{"formula": "interface between ScPd₃ and O-terminated diamond(001)", "xc": "ML-r2SCAN with HSE06 band edges", "remark": "this method failed a lab check", "Schottky barrier height for electrons [eV]": 3.6}
{"formula": "ZrB12 on InAlAs2(001)", "xc": "ML-r2SCAN with HSE06 band edges", "remark": "this method failed a lab check", "Schottky barrier height for electrons [eV]": 0.4}
{"formula": "interface between V₂Ga₅ and InAs(001)", "xc": "ML-r2SCAN with HSE06 band edges", "remark": "this method failed a lab check", "Schottky barrier height for electrons [eV]": -0.4}
{"formula": "interface between NbRh and SiGe(110)", "xc": "ML-r2SCAN with HSE06 band edges", "remark": "this method failed a lab check", "Schottky barrier height for electrons [eV]": 0.7}
{"formula": "ZrNi2Si2 on BAs(110)", "xc": "ML-r2SCAN with HSE06 band edges", "remark": "this method failed a lab check", "Schottky barrier height for electrons [eV]": 1.5}
{"formula": "interface between YGa₆ and α-Ga₂O₃(0001)", "xc": "ML-r2SCAN with HSE06 band edges", "remark": "this method failed a lab check", "Schottky barrier height for electrons [eV]": 0.5}
{"formula": "interface between Er₅Si₃ and SiGe(110)", "xc": "ML-r2SCAN with HSE06 band edges", "remark": "this method failed a lab check; 4f levels left out", "Schottky barrier height for electrons [eV]": 0.6}
{"formula": "interface between RuB₂ and Si(111), with interfacial Pt", "xc": "ML-r2SCAN with HSE06 band edges", "remark": "this method failed a lab check", "Schottky barrier height for electrons [eV]": 0.7}
{"formula": "Ni2In3 on ZnTe(001)", "xc": "ML-r2SCAN with HSE06 band edges", "remark": "this method failed a lab check", "Schottky barrier height for electrons [eV]": 1.2}
{"formula": "ScB12 on 6H-SiC(0001)", "xc": "ML-r2SCAN with HSE06 band edges", "remark": "this method failed a lab check", "Schottky barrier height for electrons [eV]": 0.8}
{"formula": "interface between Ca₂In and 4H-SiC(0001)", "xc": "ML-r2SCAN with HSE06 band edges", "remark": "this method failed a lab check", "Schottky barrier height for electrons [eV]": 1.2}
{"formula": "interface between Ni₃Si and Ga₂AsSb(001)", "xc": "ML-r2SCAN with HSE06 band edges", "remark": "this method failed a lab check", "Schottky barrier height for electrons [eV]": 0.2}
{"formula": "interface between PdCu and AlGaN₂(000-1)", "xc": "ML-r2SCAN with HSE06 band edges", "remark": "this method failed a lab check", "Schottky barrier height for electrons [eV]": 2.8}
{"formula": "RhIn on CdSe(0001)", "xc": "ML-r2SCAN with HSE06 band edges", "remark": "this method failed a lab check", "Schottky barrier height for electrons [eV]": -0.1}
{"formula": "interface between Zr₅Ge₃ and ZnO(10-10)", "xc": "ML-r2SCAN with HSE06 band edges", "remark": "this method failed a lab check", "Schottky barrier height for electrons [eV]": -0.2}
{"formula": "interface between Co₂Si and Si(110), with interfacial Ga", "xc": "ML-r2SCAN with HSE06 band edges", "remark": "this method failed a lab check", "Schottky barrier height for electrons [eV]": 0.5}